amorphous Sb19Ge6Te75 was studied in ML-r²SCAN+D3 (remark: a learned potential made the glass), where its estimated E_gap (excl. tail states) equals 0.9 eV. non-crystalline nitrogen-tellurium-oxygen-hydrogen (4 at.% N, 75 at.% Te, 7 at.% O and 14 at.% H, 2.371 g/cc) was studied in ML-r²SCAN+rVV10 (remark: a learned potential made the glass), where its ΔE_form equals 0.1 eV/atom. Within ML-HSE06, In2MoO5 (C2/c, No. 15) (remark: without LO-TO splitting) is found to have a highest phonon wavenumber at q = 0 (without LO–TO splitting) of 760 1/cm. a Ta3SnC(111) slab (Pm-3m, No. 221) was studied in ML-r2SCAN, where its adsorption energy E_ads of H at the r2SCAN level equals -1.0 eV. Within ML-r²SCAN+rVV10, C20H22B2N2O14 (P-1) is found to have an effective mass of electrons of 6 m_0. GdTeO3Br (P4/nmm) was studied in ML-r²SCAN+rVV10, where its effective mass of electrons equals 0.4 m_0. Within ML-r2SCAN, RhGa12Al6 (C2, No. 5) is found to have a bulk modulus B_0 of 77 GPa. Within ML-HSE06, non-crystalline silicon-arsenic-antimony-tellurium-selenium (10 at.% Si, 30 at.% As, 11 at.% Sb, 41 at.% Te and 8 at.% Se) (remark: a learned potential made the glass) is found to have an estimated E_gap (excl. tail states) of 1.6 eV. CsRu(CO3)F (P-6m2, No. 187) was studied in ML-optB86b-vdW, where its estimated bandgap energy equals 1.2 eV. Within ML-r2SCAN, a LiAc2RuO6(10-1) slab (C2/m, No. 12) (from the bulk band edges) is found to have an IP of 5.0 eV. LaBiSe3 (Pnma, No. 62) was studied in ML-r²SCAN+rVV10, where its m_h equals 0.8 m_0. AuPt on amorphous Al2O3 with 7 O/nm² between them was studied in ML-r2SCAN (remark: a learned potential made the glass; this method failed a lab check), where its effective work function (EWF) equals 6.5 eV.